# Output of a DFT surrogate for real and hypothetical materials (not simulated directly)

Calculations on orthorhombic scandium tungsten oxide (Sc3WO6) (Ibca) with ML-r2SCAN+U yield a shear modulus of 76 GPa.
Calculations on Lu2O3(110) (Ia-3) grown on SrZrO3(110) (Pm-3m) with ML-r2SCAN+rVV10 (remark: this method failed a lab check) yield a work of separation of 1.75 J/m².
Calculations on substitutional bismuth on the tellurium site (Bi_Te) in hexagonal CdTe (cadmium(II) telluride) (P6_3mc) with an ML model of the study of a defect (r2SCAN, against HSE06's band edges, with one trapped carrier's self-interaction removed) (remark: further charges may be stable) yield a defect's formation energy in mid-gap, under the growth that favours it of 0.88 eV.
With ML-DFT (r2SCAN), we obtain for the (101) facet of tetragonal VRu intermetallic (P4_2/mmc) a work function of 4.40 eV.
With ML-hybrid DFT (HSE06), we obtain for the (12-2) facet of monoclinic magnesium lead sulfide (Mg2PbS4) (P2_1/m) (from the bulk band edges) an ionization potential of 6.26 eV.
Calculations on Sc2Co6NiGe18Pt9 (P-3m1) with ML-hybrid DFT (HSE06) yield an estimated band gap of 0.00 eV.
With an ML model of a learned potential, we obtain for a-Si14Te56Se30 (at.%) a density of 4.68 g/cm³.
Calculations on tetragonal Ti4N3As8 (P-4m2) with ML-DFT (r2SCAN) yield an estimated band gap of 0.00 eV.
Calculations on cubic scandium manganese cobalt oxide (Sc4MnCoO8) (Fd-3m) with ML-GW (G0W0 from r2SCAN) yield an estimated band gap of 3.20 eV.
With ML-DFT (r2SCAN), we obtain for GaNbSi2O8 (I-4m2) a formation energy of -2.72 eV per atom.
Calculations on the (150) surface of SrAg4Ge2 (Cmmm) with ML-DFT (r2SCAN) yield a work function of 3.79 eV.
Calculations on monoclinic GaSi4C4N (C2) with ML-r2SCANh yield a static dielectric constant of 9.9.
With ML-DFT (r2SCAN), we obtain for a-SiO2–GeO2–BaO (85 mol% SiO2, 9 mol% GeO2, 6 mol% BaO) (remark: a learned potential made the glass) a static dielectric constant of 4.72.
Calculations on Mg/Zn site exchange in orthorhombic Y2MgZn5 intermetallic (Cmcm) (charge: 0) with ML-DFT (r2SCAN) yield an energy to exchange two nearby atoms of 0.09 eV.
Calculations on monoclinic hafnium magnesium iron nitride (Hf12MgFe3N4) (Pm) with ML-DFT (r2SCAN) yield a shear modulus of 89 GPa.
Calculations on a cubic SnClN(100) slab (P2_13) with ML-RPBE yield an adsorption energy of CH3 by RPBE of 0.89 eV.